Surrogate-model predictions

Within surrogate r²SCAN+rVV10, P6/mmm NbAu2(10-10) on C2/m ZnV2O6(201) (remark: this method failed a lab check: work of separation) is found to have an ideal work of separation (W_sep) of 3.03 J m-2. Within surrogate r²SCAN+rVV10, Mo-terminated rhombohedral MoB2-type MoB2 (0001) with a Ti (0001) overlayer (remark: this method has passed no lab check, and failed one on pairs that react) is found to have a separation work of 4.75 J m-2. Within surrogate r²SCAN+rVV10, Im-3m Na(111) on P63/mmc Cr2AlC(0001) is found to have an ideal work of separation (W_sep) of 1.28 J m-2. Pt3Te4 (0001) on TaN (10-10) [P-62m] was studied in surrogate r²SCAN+rVV10, where its ideal work of separation (W_sep) equals 1.69 J m-2. Ni3B (010) on Ti6O (0001) was studied in surrogate r²SCAN+rVV10, where its ideal work of separation (W_sep) equals 5.72 J m-2. MnGa (001) on Pd20Te7 (01-12) was studied in surrogate r²SCAN+rVV10, where its ideal work of separation (W_sep) equals 3.38 J m-2. Within surrogate r²SCAN+rVV10, P6/mmm NdGa2(10-11) on P63/mmc Re(10-11) is found to have an ideal work of separation (W_sep) of 3.68 J m-2. Within surrogate r²SCAN+rVV10, Zr2Se (110) on SrO2 (001) (remark: this method failed a lab check: work of separation) is found to have an ideal work of separation (W_sep) of 5.79 J m-2.